These calculated values have been blurred a little, so none is exact

compound & symmetry & case & method & remark & result \\
\hline
bixbyite Sc2O3 & - & N_i diffusion, q = +3 & approximate HSE & - & E_m (3D) 0.7 eV \\
polar orthorhombic HfO2 & - & Hf-vacancy-assisted migration of Hf-site In, q = -5 & approximate r²SCAN & The guest and the vacancy have formal charges of one sign, so they may repel, and be kept together only by the definition; The r2SCAN search in 96 sites also met a path whose top is at only about 2.2 eV & 2D migration barrier in the (0 1 0) plane 2.7 eV \\
anatase TiO2 & - & K_i diffusion, q = +1 & approximate r²SCAN & - & E_m (3D) 0.44 eV \\
rutile GeO2 & - & Cu_i diffusion, q = +1 & approximate HSE & - & energy barrier for migration along [0 0 1] 0.19 eV \\
SiC & P63mc & Al migration by the interstitial mechanism, 4H, charge +3 & approximate r²SCAN & - & 2D migration barrier in the (0 0 1) plane 2.17 eV \\
bixbyite Y2O3 & - & Na_i diffusion, q = +1 & approximate HSE & - & E_m (3D) 1.28 eV \\
Al2O3 & R-3c & Ca migration by the interstitial mechanism, corundum, charge +2 & approximate r²SCAN & - & E_m (3D) 3.04 eV \\
hexagonal La2O3 & - & Be_i diffusion, q = +2 & approximate r²SCAN & The lowest form's or the saddle's largest moves, in the smaller cell and then in HSE06, add up to over 0.8 Å, so HSE06's value is less sure & 2D migration barrier in the (0 0 1) plane 1.01 eV \\